# A fitted model's guesses for real and hypothetical materials

In₂IrO₆ (#58) by ML-B3LYP => static dielectric constant 18.7